ML-r2SCAN+U predicts that TaNb3V8O18 (P321) (remark: without LO-TO splitting) has a highest optical phonon frequency at Γ of 706 cm^-1.